Estimates, from a fitted model

For each compound: ML-estimated band gap E_g [eV]; ML-estimated mean atomic volume [Å³]; ML-estimated Debye characteristic temperature [K]
SnH5CI0.66Br2.34N2 = 2.24 18.2 160
Li2SrSn3Te8 (lithium strontium tin telluride) = 0.68 33 150
Ag2ZnSn0.5Ge0.5S4 = 2.17 22 240
Ag3TaS4 (silver tantalum sulfide) = 2.61 25 160
Rb4Ge5S12 = 2.88 28 180
TmAl2.7Cr0.3Ga4O12 = 4.77 10.0 630
Rb2IrBr6 (rubidium iridium bromide) (Fm-3m) = 1.49 31 120
LiCoS2 (lithium cobalt sulfide) = 0.89 15.7 390
Cs2CaBr4 (cesium calcium bromide) = 6.48 41 140
Be3Ge3H6N8 = 4.41 9.8 570
Na2Ti0.3Zr0.7Si2O7 = 4.76 12.6 540
Cu1.96Zn0.891Cd0.099Ge0.28Si0.74Se4 = 1.85 21 260
GeSe0.94S0.06 = 1.21 23 220
Co0.1Mn0.9Ga2S4 (cobalt manganese gallium sulfide) = 3.30 21 310
Fe4SiO8 = 2.47 11.1 560
Cs2AgBi0.34Sb0.66Br6 = 2.14 36 140